Estimates for ideal, clean interfaces

orthorhombic diniobium carbide (201)/rhombohedral RbNdO2 (0001) interface by ML-predicted r2SCAN+rVV10 (remark: this method failed a lab check: work of separation) => work of separation 0.5 J/m²
cubic gold (111)/hexagonal silver cobalt oxide (0001) interface by ML-predicted r2SCAN+rVV10 (remark: this method failed a lab check: work of separation) => work of separation 2.2 J/m²
trigonal titanium ditelluride (0001)/hexagonal technetium (0001) interface by ML-predicted r2SCAN+rVV10 => work of separation 1.7 J/m²
orthorhombic Gd3NbO7 (100)/cubic cadmium fluoride (110) interface by ML-predicted r2SCAN+rVV10 => work of separation 1.7 J/m²
hexagonal AuSn (10-11)/monoclinic scandium disilicate (010) interface by ML-predicted r2SCAN+rVV10 (remark: this method failed a lab check: work of separation) => work of separation 0.9 J/m²
hexagonal niobium nitride (10-10)/tetragonal tin monoxide (001) interface by ML-predicted r2SCAN+rVV10 (remark: this method failed a lab check: work of separation) => work of separation 0.4 J/m²
R-3m PtTe(0001) on P-31c Ti6O(10-10) by ML-predicted r2SCAN+rVV10 => work of separation 2.7 J/m²
hexagonal copper scandium oxide (10-10)/cubic strontium selenide (100) interface by ML-predicted r2SCAN+rVV10 => work of separation 0.5 J/m²
Pt(111) on Mo-ended Mo3Si(001) (A15 structure) by ML-predicted r2SCAN+rVV10 (remark: this method has passed no lab check, and failed one on pairs that react) => work of separation 4.5 J/m²
cubic YZn (110)/cubic actinium dihydride (111) interface by ML-predicted r2SCAN+rVV10 => work of separation 1.5 J/m²
rhombohedral TlErS2 (0001)/tetragonal platinum(II) sulfide (100) interface by ML-predicted r2SCAN+rVV10 => work of separation 0.8 J/m²
rhombohedral NaScO2 (10-14)/cubic lithium antimonide (100) interface by ML-predicted r2SCAN+rVV10 => work of separation 0.9 J/m²
cubic sodium (100)/rhombohedral RbTbSe2 (0001) interface by ML-predicted r2SCAN+rVV10 (remark: this method failed a lab check: work of separation) => work of separation 0.2 J/m²
hexagonal hafnium diboride (10-11)/tetragonal molybdenum disilicide (001) interface by ML-predicted r2SCAN+rVV10 => work of separation 3.4 J/m²
hexagonal molybdenum phosphide (0001)/cubic gallium nitride (111)A interface by ML-predicted r2SCAN+rVV10 (remark: this method failed a lab check: work of separation) => work of separation 4.8 J/m²
P-6m2 MoP(10-11) on I4mm Pb2ZrTiO6(110) [perovskite (100)] by ML-predicted r2SCAN+rVV10 (remark: this method failed a lab check: work of separation) => work of separation 1.8 J/m²
rhombohedral trinickel diselenide (10-11)/orthorhombic osmium diphosphide (101) interface by ML-predicted r2SCAN+rVV10 (remark: this method failed a lab check: work of separation) => work of separation 2.2 J/m²
Fm-3m Pt(110) on Pnma Ir2Si(001) by ML-predicted r2SCAN+rVV10 => work of separation 3.8 J/m²
P-62m NaO(10-10) on Pm-3m BaZrO3(110) by ML-predicted r2SCAN+rVV10 => work of separation 2 J/m²
cubic Cu3VS4 (110)/orthorhombic Na2PtO2 (011) interface by ML-predicted r2SCAN+rVV10 => work of separation 0.9 J/m²
P-4m2 CdZnTe2(100) [zincblende (110)] on Pnma LaCrO3(100) by ML-predicted r2SCAN+rVV10 => work of separation 0.8 J/m²
hexagonal ScAl3C3 (0001)/orthorhombic osmium diantimonide (010) interface by ML-predicted r2SCAN+rVV10 => work of separation 2.8 J/m²
hexagonal yttrium disilicide (11-20)/tetragonal Th2N2Te (101) interface by ML-predicted r2SCAN+rVV10 (remark: this method failed a lab check: work of separation) => work of separation 1.1 J/m²
titanium disilicide (001) [Fddd]/hexagonal niobium disilicide (0001) interface by ML-predicted r2SCAN+rVV10 => work of separation 4.7 J/m²